TiPt8 on Si(110), with segregated S
functional: ML-r²SCAN with HSE06 band edges
remark: this method failed a lab check
Schottky barrier Φ_n: 0.51 eV